Surrogate-model predictions

CuZn(110) on LiAlO2(100) (γ-LiAlO2 structure) by ML-predicted r2SCAN+rVV10 (remark: this method failed a lab check: a work of adhesion's change between two substrates) → work of separation W_sep 0.52 J/m^2
Fd-3m Ti2C(100) on P-62m TaN(11-20) by ML-predicted r2SCAN+rVV10 → work of separation W_sep 3.15 J/m^2
cubic NiMnSb (110) deposited on bcc W (110) by ML-predicted r2SCAN+rVV10 → work of separation W_sep 3.72 J/m^2
hexagonal AuSn (0001) deposited on tetragonal Ba4Sb2O (001) by ML-predicted r2SCAN+rVV10 (remark: this method failed a lab check: work of separation) → work of separation W_sep 1.45 J/m^2
tetragonal Y2BiO2 (101) deposited on L12 VRh3 (110) by ML-predicted r2SCAN+rVV10 → work of separation W_sep 2.33 J/m^2
orthorhombic Mo2C (101) deposited on tetragonal HfH2 (101) by ML-predicted r2SCAN+rVV10 → work of separation W_sep 3.22 J/m^2
hexagonal Pd2Si (11-21) deposited on hexagonal Dy (10-10) by ML-predicted r2SCAN+rVV10 → work of separation W_sep 3.15 J/m^2
tetragonal TaMoN (001) deposited on cubic SrO (100) by ML-predicted r2SCAN+rVV10 (remark: this method failed a lab check: work of separation) → work of separation W_sep 0.81 J/m^2